crystal, symmetry, case, functional, remark, result
"K0.5Ag0.5Nb0.75Sb0.25O3/KNbO3 heterostructure, (001) orientation, at the in-plane lattice constant of KNbO3", -, -, an ML model of a dielectric-dependent hybrid with spin–orbit coupling, this method failed a lab check, valence band offset (K0.5Ag0.5Nb0.75Sb0.25O3 relative to KNbO3) 0.0 eV
(201) cubic PdSScSeTe3 surface, "P213, no. 198", -, ML-RPBE, -, workfunction 5.0 eV
Yb3Ga5Bi2O15, R3, -, ML-DFT-r2SCAN, -, hole mass 9 m_e
trigonal Mn2O9SbSr3, "P-3m1, no. 164", -, ML-r2SCAN+U, -, plasma energy ħω_p 1.8 eV
orthorhombic Au4BiIn, "Cmcm, no. 63", -, ML-DFT-PBEsol, -, K0 102 GPa
"K0.5Ag0.5NbO3/PbHf0.5Ti0.5O3 heterostructure, (001) orientation, at the in-plane lattice constant of PbSnO3", -, -, an ML model of a dielectric-dependent hybrid with spin–orbit coupling, this method failed a lab check, conduction band offset (PbHf0.5Ti0.5O3 relative to K0.5Ag0.5NbO3) 1.0 eV
TaNiGa, P63/mmc, (10-12) surface, ML-DFT-r2SCAN, -, energy of hydrogen adsorption with the regularized-restored SCAN (r²SCAN) functional -0.9 eV
CaPd5Ga3, Cmcm, -, ML-DFT-HSE06, -, estimated energy band gap 0.0 eV
cubic Bi6IrTe6V5, "Fm-3m, no. 225", -, ML-DFT-HSE06, -, estimated energy band gap 0.6 eV
NdRhO3(001) (Pnma) on top of Sr3SiO5(101) (P4/ncc), -, -, ML-r2SCAN+rVV10 with HSE06 band edges, 4f levels left out, valence band offset (NdRhO3 relative to Sr3SiO5) 1.0 eV
(170) monoclinic As8Ir4P6Rh3 surface, "P2/m, no. 10", -, ML-DFT-r2SCAN, -, energy of hydrogen adsorption with the regularized-restored SCAN (r²SCAN) functional -0.6 eV
triclinic C8H14N4OS, "P-1, no. 2", -, ML-DFT-HSE06, -, estimated energy band gap 4.2 eV